ML estimates

Crystal & Space group & Theory & Re(ε) at 633 nm \\
\hline
Al1 Cr3 Cu1 Ir3 & P$\bar{4}$m2 & ML-r2SCAN & 4.3 \\
IrP & C2/m & ML-r2SCAN & 11.4 \\
Co3 Cr2 Fe1 & P4/mmm & ML-r2SCAN & 6.7 \\
Ag1 Au2 Ge8 Ni4 Ru6 & P3 & ML-r2SCAN & 4.2 \\
NiPdInAl & F-43m & ML-r2SCAN & 1.4 \\
Ag2 Au1 Sr3 & Cmmm & ML-r2SCAN & 0.0 \\
Cu8 Li6 Si9 Y4 & P$\bar{3}$m1 & ML-r2SCAN & 1.4 \\
Li1 O1 Sc3 & Pm$\bar{3}$m & ML-r2SCAN & 0.0 \\